Neural-network predictions for real and hypothetical materials (not calculations):

fcc palladium, Sb at infinite dilution by ML-r2SCAN -> ΔH_sol (elemental solute reference) -1.73 eV
PbTiO3/LaAl0.25Sc0.75O3 on KTa0.75Nb0.25O3(001) by an ML model of a dielectric-dependent hybrid + SOC (remark: this method failed a lab check) -> conduction band offset ΔEc (positive if lower in the first layer) 2.87 eV
Ag2ZnIn2S5 [Cm] by ML-r2SCAN -> εs 9.9
Sc26Al9Zn2Cd3 [#164] by ML-r2SCAN -> estimated VBM–CBM gap 0.00 eV
Ni(001) on Mo2B(101) (CuAl2 structure) by ML-r2SCAN+rVV10 (remark: this method failed a lab check) -> interfacial work of separation 4.93 J/m2
MgHgSO [Cmm2] by ML-r2SCAN+rVV10 -> bulk modulus K 75 GPa
SnFe3(VO4)(CrO4)(OH)6 [R3m], at 300 K by ML-r2SCAN+U -> isotopically pure lattice thermal conductivity 7.2 W/(m K)
SrAtO2 [C2/m], at 300 K by ML-r2SCAN -> isotopically pure lattice thermal conductivity 2.37 W/(m K)
Bi4CaSn3Te8 [#63] by ML-r2SCAN+rVV10 -> bulk modulus K 42.7 GPa
Ba2Ga3Ge [#69] by ML-r2SCAN+rVV10 -> bulk modulus K 47.3 GPa
junction between β-Al1.25In0.5Ga0.25O3 and β-Al0.75In0.25GaO3, strained to β-Al1.25Ga0.75O3 (010) by an ML model of a dielectric-dependent hybrid + SOC (remark: this method failed a lab check) -> conduction band offset ΔEc (positive if lower in the first layer) 0.19 eV
Br in Ta at 550 K by ML-r2SCAN -> grain boundary segregation free energy -1.57 eV
(10-10)-oriented Y2ScAlN4 surface [#186] by ML-RPBE -> ΔE_CH3* (RPBE) 0.55 eV
LiZnInS3 [#160], missing lithium atom (V_Li) by ML-HSE06 (remark: further charges may be stable) -> (-1/0) defect level above the top of the valence band 0.44 eV
LaCrO3(110) [Pnma]/Si(100) [Fd-3m] interface by ML-r2SCAN+rVV10 with HSE06 band edges -> valence band offset ΔEv (positive if lower in the substrate) -2.19 eV
Hg5Al2Te8 [#119] by ML-r2SCAN+rVV10 -> heat of formation -0.27 eV atom⁻¹